ML estimates for known or invented materials (not first-principles results)

Within ML-r²SCAN, a-Fe76B19P5 (remark: a learned potential made the glass) is found to have a ρ of 7.21 g/cm³. Within ML-r²SCAN+rVV10, non-crystalline Ti0.86La0.14O1.43N0.33 (remark: a learned potential made the glass) is found to have a Young modulus of 132 GPa.